Machine-learning estimates, not calculations

According to ML-HSE, a defect pair of beryllium replacing gallium and lanthanum replacing indium in monoclinic InGaZnO4 [No. 10] (ordered alloy structure) (remark: shallow levels aren't counted) has an acceptor level (0/−1) above Ev of 0.89 eV.
At the ML-predicted HSE level, a defect pair of strontium replacing zirconium and tungsten replacing zirconium in monoclinic ZrO2 shows a binding energy (isolated defects minus complex) for Sr(Zr) (q = 0) + W(Zr) (q = +2) + h⁺ -> (Sr(Zr)–W(Zr)) (q = +3) of 0.42 eV.
According to ML-estimated r²SCAN, cobalt diffusing interstitially in rock-salt MgO (charge state +2) has a migration barrier of 0.6 eV.
According to ML-HSE, a defect pair of aluminum replacing silicon and iron replacing silicon in alpha-quartz SiO2 [No. 154] has a binding energy (isolated defects minus complex) for EF at midgap of -1.15 eV.
At the ML-predicted HSE level, a defect pair of magnesium replacing silicon and a hafnium-site vacancy in zircon-type HfSiO4 shows a binding energy (isolated defects minus complex) for neutral defects of 2.43 eV.
According to estimated r²SCAN, Cd migration by the vacancy mechanism in Ga2O3 [C2/m] (β-phase, on Ga's site, paired with a vacancy of Ga, charge -4) has a migration barrier of 2.06 eV.
At the surrogate HSE level, a defect pair of silver replacing gallium and beryllium at an interstitial site in wurtzite GaN shows a binding energy (isolated defects minus complex) for EF at the CBM of 2.86 eV.
According to ML-estimated HSE, a defect pair of boron replacing gallium and chlorine replacing phosphorus in zinc-blende GaP [No. 216] has a binding energy (isolated defects minus complex) for B(Ga) (q = 0) + Cl(P) (q = +1) -> (B(Ga)–Cl(P)) (q = +1) of 0.39 eV.
At the ML-HSE level, a defect pair of fluorine replacing arsenic and iodine replacing arsenic in CuAu-I ordered In0.5Ga0.5As [No. 115] (ordered alloy structure) (remark: shallow levels aren't counted) shows a double donor level (+2/+1) above Ev of 0.59 eV.
According to surrogate HSE, a defect pair of lanthanum replacing hafnium and chromium at an interstitial site in monoclinic HfO2 [No. 14] (remark: shallow levels aren't counted) has a triple acceptor level (−2/−3) above Ev of 5.68 eV.
At the estimated HSE level, lutetium diffusing interstitially in zircon-type ZrSiO4 (charge state +3) shows a migration barrier of 0.97 eV.
According to ML-r²SCAN, migration of the W(Al)–V(Al) pair in θ-Al2O3 (charge state -2) has a migration barrier of 3.09 eV.
At the ML-estimated r²SCAN level, arsenic diffusing interstitially in tetragonal SnO (charge state -1) shows a migration barrier of 0.93 eV.
According to ML-estimated HSE, a defect pair of tungsten replacing cerium and tungsten replacing cerium in ceria (CeO2) [No. 225] (remark: shallow levels aren't counted) has a double acceptor level (−1/−2) above Ev of 3.29 eV.
According to ML-estimated HSE, a defect pair of barium replacing zirconium and lanthanum replacing hafnium in monoclinic ordered Hf0.5Zr0.5O2 [No. 7] (ordered alloy structure) has a binding energy (isolated defects minus complex) for neutral defects of 0.41 eV.
According to ML-predicted HSE, a defect pair of potassium replacing scandium and zirconium replacing scandium in cubic Sc2O3 [No. 206] (remark: shallow levels aren't counted) has a triple donor level (+3/+2) above Ev of 0.03 eV.